melt-quenched amorphous In0.29Sn0.07Se0.64 | ML-DFT-r2SCAN (remark: a learned potential made the glass) | static relative permittivity εr: 18.9
largely disordered Y3Rh–a-Al2O3 interface | ML-DFT-r2SCAN (remark: a learned potential made the glass) | unrelaxed work of adhesion: 4.11 J m⁻²